# Neural-network predictions (not first-principles results)

Q: What does ML-r2SCAN+rVV10 give for Au4Sb2S9 in C2/c?
A: The mean electron mass is 0.67 m_e.

Q: What does ML-r2SCAN give for tetragonal CeZr3ScCoRe in P4mm, tetragonal?
A: The bulk modulus is 90 GPa.